Rough figures, taken from calculations and perturbed at random.

Approximate r2SCAN meta-GGA | Zn_{i} migration in AlAs (F-43m, #216, zinc-blende, q = +2) | 3D migration barrier | about 0.37 eV
Approximate HSE06 hybrid DFT puts the E_b for neutral defects (positive = bound) for a complex of interstitial H and an Al atom occupying a Si lattice site in zircon (O4SiZr) at 6.3 eV.
For Zn_{i} migration in GaN (P6_3mc, #186, wurtzite, q = +2), the upper-bound migration barrier for 3D percolation at the approximate r2SCAN meta-GGA level of theory is about 1.6 eV.
The approximate HSE06+SOC data give the ΔΦ_Bn for P for Si in the film (site 4, with 6 Ni as neighbours) at a contact of amorphous Ni0.50Si0.50 on Si, sample 2 as about -0.01 eV.
The approximate r2SCAN meta-GGA result for the segregation energy from bulk Si of a substitutional Zn impurity (Ge or Si site) at the Si0.5Ge0.5-on-Si(001) interface (2D concentration of 1.69×10¹⁴ atoms per cm²) (remark: the alloy is an ordered stand-in) is -0.41 eV.
The approximate r2SCAN meta-GGA value of the (+/−) charge transition level above the VBM for a complex of a Ge atom occupying an Al lattice site and a B atom occupying an Al lattice site in wurtzite AlN is 4.08 eV.
If approximate r2SCAN+rVV10 is used for AlGaAs2(112) [zincblende (110)] on top of Na3OCl(110), the resulting work of separation is about 0.65 J m-2.
Result for InGaSb2(100) [zincblende (110)] on top of BaSrTi2O6(100) [perovskite (110)], approximate r2SCAN+rVV10 level, work of separation: about 0.82 J m-2.
Approximate r2SCAN meta-GGA predicts the migration barrier within the (0 0 1) plane for B_{i} migration in FOY (R-3m, #166, rhombohedral, q = +3) (remark: In r2SCAN a form with the displaced host atom further from the guest, or the host further rearranged, lies up to 0.2 eV below the lowest compact form; In r2SCAN the search met a form with two or more host atoms on other elements' sites, 1.2 eV under the path's top) to be about 1.3 eV.
For the Schottky barrier height for holes of Gd2O3(110) with a PdCoO2(01-12) overlayer (remark: this method failed a lab check: a barrier's change between two metals on one substrate; 4f levels left out), approximate r2SCAN+rVV10 with HSE06 band edges yields 2.46 eV.
The approximate HSE06 hybrid DFT number for the migration barrier within the (0 0 1) plane of Zr_{i} migration in CSi (P6_3mc, #186, 4H, q = +4) is about 1.71 eV.
Within approximate HSE06 hybrid DFT, the E_b for E_F at the VBM (positive = bound) for a complex of interstitial H and an In vacancy in GaInO4Zn (P2/m, #10, chemically ordered alloy) (remark: v_In–H_i(+2) can rearrange into a lower defect; the host may rearrange around v_In–H_i(+2); the host may rearrange around v_In(0)) comes to about 1.60 eV.
For Zn0.25Mg0.75Se/Hg0.5Zn0.5Se on InP(001), the conduction band offset ΔE_c (positive if lower in Zn0.25Mg0.75Se) at the approximate HSE06+SOC level of theory is -1.37 eV.
Within the approximate HSE06 (Ansatz, on a learned potential's structure, mesh ang: 32) approximation, the segregation energy per defect for a Σ17(410) grain boundary in Cu with O for its roomy atom takes the value -0.94 eV.
The approximate PBE0 (3+/+) charge transition level above the VBM for C on O's site next to interstitial H in HfO2 (Pca21) is about 2.9 eV.
Applied to a complex of a N atom occupying an O lattice site and a Cl atom occupying an O lattice site in α-Al2O3 (R-3c, #167), approximate HSE06 hybrid DFT gives the E_b for Cl_{O}⁺ + N_{O}⁰ ⇌ (Cl_{O}-N_{O})⁺ (positive = bound) as about 0.02 eV.
Here the metastable (0/−) charge transition level below the CBM for a complex of interstitial N and a F atom occupying an O lattice site in monoclinic HfO2 (P2_1/c, #14) (remark: F_O–N_i can rearrange into a lower defect) is given by approximate HSE06 hybrid DFT as about 1.9 eV.
For a complex of an O atom occupying an As lattice site and an O atom occupying an As lattice site in zinc-blende AlAs (remark: the host may rearrange around O_As–O_As(0)), the E_b for neutral defects (positive = bound) at the approximate HSE06 hybrid DFT level of theory is 2.40 eV.
